CaCuAl3 (space group I4mm, no. 107); ML-r²SCAN; R(450 nm) 58.6 %
Pd5Ge (space group Cm, no. 8); ML-r²SCAN; R(450 nm) 55.5 %
TaNi3Al2 (space group P4/mmm); ML-r²SCAN; R(450 nm) 44.3 %
La2Ir2Pd (space group Immm); ML-r²SCAN; R(450 nm) 50.5 %
Ta2ZrN (space group P4/mmm, no. 123); ML-r²SCAN; R(450 nm) 49.4 %
Ti3MnIr4 (space group P4/mmm, no. 123); ML-r²SCAN; R(450 nm) 56.3 %
Ti3IrSe8 (space group R-3m, no. 166); ML-r²SCAN+rVV10; R(450 nm) 31.3 %
Pd3Cu2Si4 (space group C2/m, no. 12); ML-r²SCAN; R(450 nm) 52.3 %
Ba3Ca2Mn (space group Cmmm, no. 65); ML-r²SCAN; R(450 nm) 46.7 %
LaPd2Fe5 (space group Immm, no. 71); ML-r²SCAN; R(450 nm) 53.1 %
Sr3Al2Ge3Ru9Au2 (space group P1, no. 1); ML-r²SCAN; R(450 nm) 48.0 %
CaPdGa9 (space group P6_3/mmc, no. 194); ML-r²SCAN; R(450 nm) 73.9 %